# Surrogate-model predictions (not simulated directly)

Hf$_4$CuSi$_4$–H-terminated diamond(001) interface; ML-r2SCAN with HSE06 band edges (remark: this method failed a lab check); n-type Schottky barrier height 4.86 eV
Ti$_2$Ga–3C-SiC(001) interface; ML-r2SCAN with HSE06 band edges (remark: this method failed a lab check); n-type Schottky barrier height 0.21 eV
Y$_3$Au$_2$–diamond(001) interface; ML-r2SCAN with HSE06 band edges (remark: this method failed a lab check); n-type Schottky barrier height 4.36 eV
Sc$_3$CoC$_4$–Si(111) interface, with S segregated at the interface; ML-r2SCAN with HSE06 band edges (remark: this method failed a lab check); n-type Schottky barrier height 0.41 eV
Co$_2$B–H-terminated diamond(001) interface; ML-r2SCAN with HSE06 band edges (remark: this method failed a lab check); n-type Schottky barrier height 4.87 eV
NbRh3 on AlGaSb2(001); ML-r2SCAN with HSE06 band edges (remark: this method failed a lab check); n-type Schottky barrier height 0.59 eV
ScCo–ZnTe(001) interface; ML-r2SCAN with HSE06 band edges (remark: this method failed a lab check); n-type Schottky barrier height 0.96 eV
AuGa–Si(001) interface; ML-r2SCAN with HSE06 band edges (remark: this method failed a lab check); n-type Schottky barrier height 0.67 eV
Pd$_3$Pb–GaAs(001) interface; ML-r2SCAN with HSE06 band edges (remark: this method failed a lab check); n-type Schottky barrier height 0.70 eV
MgY on c-BN(110); ML-r2SCAN with HSE06 band edges (remark: this method failed a lab check); n-type Schottky barrier height 2.88 eV
Zr$_2$Si–O-terminated diamond(111) interface; ML-r2SCAN with HSE06 band edges (remark: this method failed a lab check); n-type Schottky barrier height 3.48 eV
La on β-Ga2O3(100); ML-r2SCAN with HSE06 band edges (remark: this method failed a lab check); n-type Schottky barrier height 0.04 eV